Surrogate-model predictions

P4/mmm TiAl(001) on P42/n Zr3Ge(100) by ML-estimated r2SCAN+rVV10 → work of separation 3.75 J/m²
P63/mmc V2AlC(0001) on F-43m AlAs(110) by ML-estimated r2SCAN+rVV10 (remark: this method failed a lab check: work of separation) → work of separation 2.86 J/m²
Fm-3m ScS(100) on F-43m GaSb(110) by ML-estimated r2SCAN+rVV10 (remark: this method failed a lab check: work of separation) → work of separation 0.71 J/m²
A15 tungsten(110)/gallium antimonide (110) stack by ML-estimated r2SCAN+rVV10 (remark: this method failed a lab check: work of separation) → work of separation 2.63 J/m²
indium(110)/TiPtGe(100) stack by ML-estimated r2SCAN+rVV10 (remark: this method failed a lab check: work of separation) → work of separation 1.97 J/m²
CoPt(101)/SrSn(010) stack by ML-estimated r2SCAN+rVV10 → work of separation 1.79 J/m²
interface between silver(001) and α-silicon nitride-structured silicon nitride (0001) by ML-estimated r2SCAN+rVV10 (remark: this method failed its lab check) → work of separation 0.96 J/m²
P63mc AlN(11-20) on F-43m CuCl(110) by ML-estimated r2SCAN+rVV10 → work of separation 1.1 J/m²
hafnium dodecaboride (110)/TmMg(110) stack by ML-estimated r2SCAN+rVV10 → work of separation 4.29 J/m²
platinum manganese (101)/NbPd₃(112) stack by ML-estimated r2SCAN+rVV10 → work of separation 3.96 J/m²
nickel(110)/niobium(110) stack by ML-estimated r2SCAN+rVV10 → work of separation 4.57 J/m²
LaZn(110)/InGaAs₂(100) [zincblende (110)] stack by ML-estimated r2SCAN+rVV10 (remark: this method failed a lab check: work of separation) → work of separation 1.84 J/m²